Calculated results with some random noise added

According to approximate r2SCAN, Fe migration by the interstitial mechanism in SiC [F-43m] (3C, charge +2) (remark: At the highest saddle the closed shell isn't the lowest electronic state; If the spin changes on the way, to 4 unpaired electrons, the barrier in r2SCAN could be as low as 2.76 eV; If the spin changes on the way, to 4 unpaired electrons, the barrier in HSE06 could be as low as 2.55 eV; If the spin changes on the way, to 2 unpaired electrons, the barrier in r2SCAN in the smaller cell could be as low as 2.86 eV) has a migration barrier (in all three dimensions) of 3.7 eV.
At the approximate HSE06 level, the P-on-Si substitution next to a vacant Si site in β-Si3N4 (remark: the host may rearrange around P_Si–v_Si(0); P_Si–v_Si can rearrange into a lower defect; v_Si can rearrange into a lower defect) shows a complex binding energy for total charge 0 of 1.22 eV.
According to approximate HSE06, Ti on the Zr sublattice and Ge at a site normally held by Zr side by side in monoclinic ZrO2 [P21/c] has a transition level above valence band (0/-2) of 3.77 eV.
According to approximate HSE06, Sn at a site normally held by In and one Sn atom in place of a host In atom side by side in cubic In2O3 has a binding energy (positive if they attract) (between neutral defects) of -0.71 eV.
At the approximate HSE06 level, a nearest-neighbor pair of titanium on the hafnium site and a C_O substitution in polar orthorhombic HfO2 shows a position of the -2/-3 level above the VBM of 5.34 eV.
At the approximate HSE06 level, a Ti_Hf substitution paired with Y in place of one Hf atom in HfZrO4 [Pc] (an ordered alloy) (remark: the host may rearrange around Ti_Hf–Y_Hf(+1)) shows a ε(+1/0) above the valence band maximum of 0.52 eV.
According to approximate HSE06, the O vacancy paired with a vacancy on the Ti sublattice at nearest-neighbour distance in rutile TiO2 [P42/mnm] (remark: sensitive to the host's soft mode; the host may rearrange around v_O–v_Ti(+1)) has a transition level above valence band (+1/-2) of 0.92 eV.
At the approximate HSE06 level, substitutional Be on the Al sublattice in α-Al2O3 [R-3c] shows a transition level above valence band (+1/0) of 0.95 eV.